Predictions of a model fitted to DFT

Crystal & Space group & Theory & Phonon-limited resistivity at 300 K [μΩ cm] \\
\hline
Y$_{3}$TaN$_{4}$ & R$\bar{3}$m, rhombohedral & ML-r²SCAN & 40 \\
Co$_{2}$Ir$_{3}$ & I4/mmm, tetragonal & ML-PBEsol & 12 \\
Sc$_{3}$Th$_{3}$N$_{5}$ & C2/m, monoclinic & ML-r²SCAN & 32 \\
Mg$_{2}$Cu$_{5}$ & I4/mmm, tetragonal & ML-PBEsol & 4.0 \\
Ac$_{7}$Pt$_{5}$Tl & Cmcm, orthorhombic & ML-r²SCAN & 74 \\
CsNi$_{3}$In$_{4}$ & R$\bar{3}$m, rhombohedral & ML-PBEsol with spin–orbit coupling & 23 \\
Ti$_{3}$Mn$_{2}$Ir & P4/mmm, tetragonal & ML-PBEsol with spin–orbit coupling & 17 \\
ordered PtGe$_{0.5}$Si$_{0.5}$ & Pmc2$_{1}$, orthorhombic & ML-r²SCAN & 22 \\
La3Y7Zr4Pd3Ru5 & Pnma & ML-r²SCAN & 191 \\
Zr$_{6}$Al$_{5}$C$_{9}$ & R32, rhombohedral & ML-r²SCAN & 24 \\
CrGeTe4 & Cm & ML-PBEsol with spin–orbit coupling & 76 \\
MgFe$_{4}$Al$_{8}$ & I4/mmm, tetragonal & ML-PBEsol & 23 \\
Co$_{3}$Ni$_{5}$B & I4mm, tetragonal & ML-r²SCAN & 15 \\
HfTiMnNiSi$_{2}$ & P31m, trigonal & ML-PBEsol with spin–orbit coupling & 109 \\
Ba$_{2}$Sr$_{6}$CaGe$_{12}$ & Pm, monoclinic & ML-r²SCAN & 117 \\
Re$_{3}$Ni & P6$_{3}$/mmc, hexagonal & ML-r²SCAN & 21 \\